Estimates, from a fitted model

For each compound: ML-estimated high-frequency dielectric constant; ML-estimated microhardness [GPa]; ML-estimated incompressibility [gigapascals]; ML-estimated melting point [K]
Fe2PF9 is 1.91, 2.54, 34.1, 730
LaRe3H6O15 is 3.25, 2.59, 30.9, 750
Bi2CrO4 is 5.7, 4.33, 67, 1500
Bi0.6Fe0.4AsO4 (#141) is 4.36, 5.0, 92, 1200
Al0.576Sn0.064In0.13Ga0.23N is 4.67, 13.9, 175, 2000
Cu0.99Ag0.01Br2 is 6.2, 0.80, 13.3, 580
CsDySe2 (R-3m) is 5.1, 1.64, 39.2, 1700
Li3Ta3SiO11 is 3.88, 9.7, 129, 1600